Neural-network predictions:

## Sr6Hf3V3Ni4Rh8 [P4/mmm]
ML-r2SCAN meta-GGA results
⟨ε2^inter⟩ (800–2500 nm): 34

## CoAu₄Al₃ [R3̄m]
ML-r2SCAN meta-GGA results
⟨ε2^inter⟩ (800–2500 nm): 41

## TaNbTe₄ [P6̄m2]
ML-r2SCAN meta-GGA results
⟨ε2^inter⟩ (800–2500 nm): 7

## Cu₃AuGe [Cmcm]
ML-r2SCAN meta-GGA results
⟨ε2^inter⟩ (800–2500 nm): 44

## CaRuIr₂Ga₄ [R3̄m]
ML-r2SCAN meta-GGA results
⟨ε2^inter⟩ (800–2500 nm): 21

## Ca₃Ir₂Pd₉ [Immm]
ML-r2SCAN meta-GGA results
⟨ε2^inter⟩ (800–2500 nm): 45

## MoOs₂Ir₂ [R3̄m]
ML-r2SCAN meta-GGA results
⟨ε2^inter⟩ (800–2500 nm): 64

## Ti₃Rh₄Zn [Pmma]
ML-r2SCAN meta-GGA results
⟨ε2^inter⟩ (800–2500 nm): 36